ML-r2SCAN+U and HSE06 gives rubidium lithium iron oxide (Rb2Li3FeO4) [Pnnm, #58] an electronic permittivity of 3.07.
ML-r2SCAN and r2SCAN+rVV10 predicts that Ba6PbSeS6 [C2/m] has an electronic permittivity of 5.13.
ML-r²SCAN predicts that Bi3GeK3Se12Si2 [P2_1, #4] has an electronic permittivity by r2SCAN of 6.75.
ML-r²SCAN predicts that Au7ClO24Sb8 [P-1, #2] has an electronic permittivity by r2SCAN of 6.06.
ML-r²SCAN predicts that FIRa [P4/nmm, #129] has an electronic permittivity of 3.40.
ML-r2SCAN+U gives barium titanium chromium oxide (Ba3Ti3Cr2O12) [P2_1/c, #14] an electronic permittivity of 4.49.
ML-r²SCAN gives sodium tantalum oxide (Na5TaO5) [P-1, #2] an electronic permittivity of 2.85.
ML-HSE06 gives BeVCd4BiO9 [Cmc21] an electronic permittivity of 4.31.
ML-HSE06 gives potassium silver bromide (K2AgBr3) [Pnma, #62] an electronic permittivity of 2.95.
ML-HSE06 gives barium lanthanum indate [P2_1/c, #14] an electronic permittivity of 3.95.
ML-r²SCAN gives Ag3B5O9 [P-6m2] an electronic permittivity of 3.28.
ML-HSE06 gives SrCa3Si2Sn2O12 [P21/c] an electronic permittivity of 3.19.
ML-HSE06 predicts that Nd2Mg2ZnN4 [P-1] has an electronic permittivity of 6.53.
ML-r2SCAN and HSE06 predicts that CuHo2O14S2Te2 [P-1, #2] has an electronic permittivity of 3.27.
ML-HSE06 predicts that RbNiPO4·6H2O [F-43m, #216] has an electronic permittivity of 2.28.
ML-HSE06 gives Rb14MoPt21S31 [P21/c] an electronic permittivity of 5.76.
ML-HSE06 gives rubidium sodium beryllium oxide (Rb2Na4Be2O5) [P4_2/mnm, #136] an electronic permittivity of 2.62.
ML-r2SCAN+U and HSE06 predicts that Ni7(TeO3)6F2 [R-3] has an electronic permittivity of 3.80.
ML-HSE06 gives MnGeO4 [P42/m] an electronic permittivity of 4.92.
ML-HSE06 gives magnesium selenide (Mg3Se4) [P2_12_12, #18] an electronic permittivity of 5.54.
ML-r²SCAN gives Bi3C6GdO18 [I2_13, #199] an electronic permittivity of 3.34.
ML-HSEsol predicts that Li4Mg3O5 [R-3m] has an electronic permittivity of 2.87.
ML-HSE06 gives Li2CuScN2 [P-4m2] an electronic permittivity of 6.25.
ML-HSE06 predicts that Li3TaO4 [I-43m] has an electronic permittivity of 3.44.